# Estimates from a network trained on simulations for real and hypothetical materials (not simulated directly)

According to ML-r2SCAN, Ga6Co13Ni13 (P-42m, tetragonal) has a magnitude of the spin polarisation P at the Fermi energy of 52.1 %.
At the ML-r2SCAN level, Ga2YCo (Pnma, orthorhombic) shows a magnitude of the spin polarisation P at the Fermi energy of 0.4 %.
At the ML-r2SCAN level, CoPdRhS4 (Imma, orthorhombic) shows a magnitude of the spin polarisation P at the Fermi energy of 6.2 %.
According to ML-r2SCAN, AgNiSe4 (P21/c) has a magnitude of the spin polarisation P at the Fermi energy of 0.5 %.